ML estimates (not simulated directly).

compound & symmetry & system & method & remark & result \\
\hline
C13H4F5N & Pnma, #62 & - & ML-r2SCAN+rVV10 & without LO-TO splitting & highest optical phonon frequency at Γ 2955 1/cm \\
AlGa2Ni9 & P4/mmm, #123 & (101) slab & ML-RPBE & - & adsorption energy of atomic oxygen at the GGA-RPBE level -0.1 eV \\